Estimated by a model fitted to DFT

Compound; Functional; Remark; Work of separation [J/m²]
Cu3Al(001) [Pmmn] on a Ba3Nb2O8(0001) [R-3m] substrate; ML-predicted r²SCAN+rVV10; this method failed a lab check: work of separation; 0.41
Nb3Se4(11-20) [P63/m] on a Ni(100) [Fm-3m] substrate; ML-predicted r²SCAN+rVV10; -; 1.98